Machine-learning estimates, not calculations

Formula, Theory, Remark, Work of interfacial separation [J m⁻²]
NbGe2(0001) (P6_222) grown on CaO(100) (Fm-3m), estimated r²SCAN+rVV10, this method failed a lab check: work of separation, 0.97